Estimates from a network trained on simulations for known or invented materials (not simulated directly)

With ML-r2SCAN+U, we obtain for ScRhSiO6 in P42nm (at 300 K) a lattice thermal conductivity without isotope scattering of 12.9 W m-1 K-1.
Calculations on amorphous As$_{13}$Ge$_{16}$Se$_{71}$ with ML-r2SCAN+D3 (remark: a learned potential made the glass) yield a formation energy of -0.09 eV atom⁻¹.
With ML-HSE06, on the structure from r2SCAN+rVV10, we obtain for trigonal ordered Sn$_{0.5}$Ge$_{0.5}$Se$_{0.5}$S$_{0.5}$ in P31c an optical dielectric constant ε$_∞$ calculated with HSE06 of 11.0.
With ML-r²SCAN, we obtain for the NbGe$_2$/AlGaAs$_2$(110) interface an interfacial energy of 1.15 J/m^2.
Calculations on monoclinic Cr(LaF$_4$)$_2$ in C2/c with ML-r2SCAN+U and HSE06 yield an ε$_s$ of 10.4.
With ML-r2SCAN+rVV10, we obtain for the (010) surface of P9F in Cmc21 a surface energy per unit area of 0.13 J/m^2.
With ML-r²SCAN, we obtain for amorphous Hf$_{0.77}$Si$_{0.23}$O$_x$N$_y$ (N/(N+O) = 0.36) (remark: a learned potential made the glass) a dielectric constant κ (static) of 18.6.
Calculations on tetragonal Ta$_3$Ni$_2$Au$_2$ in I4/mmm with ML-r²SCAN yield an E$_f$ of -0.15 eV atom⁻¹.
Calculations on NaBaYBr6 in P-31c with ML-r2SCAN+rVV10 yield a hole effective mass of 4.2 m_0.
With ML-r²SCAN, we obtain for monoclinic Cs$_2$Sc$_3$In$_3$F$_{20}$ in P2$_1$ an optical dielectric constant calculated with r2SCAN of 2.21.
With ML-r²SCAN, we obtain for a dilute Te solute in Ni in Im-3m a solution energy relative to the elemental solute of 0.75 eV.
With ML-HSE06, we obtain for amorphous Si68La21Ti11 oxide (remark: a learned potential made the glass) an estimated gap with tail states of 4.96 eV.
Calculations on tetragonal Ra$_4$Si$_8$S$_{15}$O$_5$ in I-42d with ML-r²SCAN yield an optical dielectric constant calculated with r2SCAN of 3.65.
With ML-r²SCAN, we obtain for triclinic KTh$_9$Ti$_9$Ga$_6$C$_9$O$_6$ in P1 a shear modulus μ of 62 GPa.
With ML-HSE06+SOC, we obtain for In$_{0.1875}$Al$_{0.3125}$Ga$_{0.5}$As/GaAs$_{1-x}$Sb$_x$ (x = 0.25), pseudomorphic on GaAs(001) (remark: this method failed a lab check) a CBO (GaAs$_{0.75}$Sb$_{0.25}$ − In$_{0.1875}$Al$_{0.3125}$Ga$_{0.5}$As) of -0.10 eV.
Calculations on orthorhombic calcium indate (CaIn$_2$O$_4$) in Fddd with ML-r2SCAN+rVV10 yield an effective mass of electrons of 0.30 m_0.
Calculations on Au2AlPtBi in C2/m with ML-HSE06 yield an estimated E$_{gap}$ of 0.00 eV.
Calculations on a rhombohedral LiTiW$_3$Si$_8$Se$_{16}$(20-25) slab in R3m with ML-r²SCAN yield a HCOO adsorption energy (r2SCAN) of -2.20 eV.
Calculations on a tetragonal LaScSi(001) slab in I4/mmm with ML-r²SCAN yield an E$_{vac}$ − E$_F$ of 2.22 eV.
Calculations on Ca4Zn2Cu3Ge3 in Cm with ML-r²SCAN yield a Drude plasma frequency of 3.09 eV.
Calculations on Ba3Au2Si2 in Immm with ML-r²SCAN yield a Drude plasma frequency of 2.44 eV.
Calculations on tetragonal Sr$_8$CaSn$_7$Te$_{16}$ in I-42d with ML-r2SCAN and r2SCAN+rVV10 yield an ε$_s$ of 62.0.
With ML-HSE06, we obtain for Sb$_{Sn}$ in monoclinic Ba$_2$Sn$_3$O$_8$ in C2/m (remark: further charges may be stable) an E(+1/0) - E$_{VBM}$ of 3.82 eV.
Calculations on O$_{i}$ in periclase (magnesium oxide) with ML-r2SCAN with HSE06 band edges (remark: further charges may be stable) yield an E(+1/0) - E$_{VBM}$ of 0.72 eV.